Estimated by a model fitted to DFT

ML-predicted HSE06 run on rhombohedral lanthanum aluminum oxide, complex formed by a Sc substitutional on Al and a Hf substitutional on Al (Sc_Al–Hf_Al) (remark: shallow levels aren't counted) finished: ε(2+/1+) − Ev = 0.06 eV
estimated HSE06 run on calcium fluoride (CaF2) (space group Fm-3m, no. 225), complex formed by a F interstitial and a C substitutional on Ca (F_i–C_Ca) (remark: shallow levels aren't counted) finished: ε(3−/5−) − Ev = 8.5 eV
ML-predicted HSE06 run on beta-silicon nitride, complex formed by a Sn substitutional on Si and a Na substitutional on Si (Sn_Si–Na_Si) (remark: shallow levels aren't counted) finished: ε(2−/3−) − Ev = 2.65 eV
ML-estimated HSE06 run on gallium(III) arsenide (GaAs), complex formed by a W substitutional on Ga and a Na substitutional on Ga (W_Ga–Na_Ga) (remark: shallow levels aren't counted) finished: ε(1+/0) − Ev = 0.5 eV
estimated HSE06 run on sinoite (disilicon dinitride oxide), complex formed by a Cl substitutional on N and a B substitutional on Si (Cl_N–B_Si) (remark: shallow levels aren't counted) finished: ε(1−/3−) − Ev = 6.55 eV
surrogate HSE06 run on rutile SnO2 (space group P42/mnm), Ag on Sn's site next to Al on Sn's site (remark: shallow levels aren't counted) finished: ε(2−/3−) − Ev = 2.04 eV
estimated HSE06 run on 4H-silicon carbide, complex formed by a Be substitutional on C and an Al substitutional on Si (Be_C–Al_Si) (remark: shallow levels aren't counted) finished: ε(1−/2−) − Ev = 1.77 eV
ML-HSE06 run on diamond-cubic Ge (space group Fd-3m), Te on Ge's site next to a vacancy of Ge (remark: shallow levels aren't counted) finished: ε(1−/2−) − Ev = 0.43 eV
ML-HSE06 run on rutile titania (space group P4_2/mnm, no. 136), complex formed by a Se substitutional on O and a Fe substitutional on Ti (Se_O–Fe_Ti) (remark: shallow levels aren't counted) finished: ε(2+/1+) − Ev = 0.99 eV
estimated HSE06 run on IGZO (InGaZnO4) (space group P2/m, no. 10), complex formed by a Te substitutional on O and a Sn substitutional on Ga (Te_O–Sn_Ga), chemically ordered alloy (remark: shallow levels aren't counted) finished: ε(3+/2+) − Ev = 0.65 eV
surrogate HSE06 run on BN (space group F-43m), C on N's site next to Sb on B's site (remark: shallow levels aren't counted) finished: ε(1+/0) − Ev = 4.79 eV
estimated HSE06 run on dicopper oxide (Cu2O) (space group Pn-3m, no. 224), complex formed by an O vacancy defect and a Ta substitutional on Cu (Vac_O–Ta_Cu) (remark: shallow levels aren't counted) finished: ε(1+/0) − Ev = 1.58 eV